As20Ga10Se70 glass
functional: ML-r2SCAN+rVV10
remark: a learned potential made the glass
formation energy E_f: -0.13 eV per atom

HfO2-La2O3-ZrO2-SiO2 glass (molar ratio 61.1:19.8:12:7.2)
functional: ML-r2SCAN+rVV10
remark: a learned potential made the glass
formation energy E_f: -3.72 eV per atom

amorphous Hf78Al22 oxynitride with 19% N
functional: ML-r2SCAN+rVV10
remark: a learned potential made the glass
formation energy E_f: -3.22 eV per atom

amorphous Ge19W5Hf5S71
functional: ML-r2SCAN+rVV10
remark: a learned potential made the glass
formation energy E_f: -0.35 eV per atom

GeO2-TiO2 glass (molar ratio 57:43)
functional: ML-r2SCAN+rVV10
remark: a learned potential made the glass
formation energy E_f: -2.37 eV per atom

amorphous Sn73Al17Zn10 oxide
functional: ML-r2SCAN+rVV10
remark: a learned potential made the glass
formation energy E_f: -1.94 eV per atom

SiO2-B2O3-Al2O3 glass (molar ratio 89.5:5.5:5)
functional: ML-r2SCAN+rVV10
remark: a learned potential made the glass
formation energy E_f: -2.94 eV per atom

amorphous Ge21Sb20Sn17Se42
functional: ML-r2SCAN+rVV10
remark: a learned potential made the glass
formation energy E_f: -0.14 eV per atom

ZnO-SiO2-In2O3 glass (molar ratio 63.7:24.6:11.7)
functional: ML-r2SCAN+rVV10
remark: a learned potential made the glass
formation energy E_f: -2.00 eV per atom

amorphous Y69B15K16
functional: ML-DFT (r2SCAN)
remark: a learned potential made the glass
formation energy E_f: 0.04 eV per atom

Te76Ge10Zn7Ta7 glass
functional: ML-r2SCAN+rVV10
remark: a learned potential made the glass
formation energy E_f: -0.04 eV per atom

amorphous Si59Ga27B14 oxynitride with 22% N
functional: ML-r2SCAN+rVV10
remark: a learned potential made the glass
formation energy E_f: -2.21 eV per atom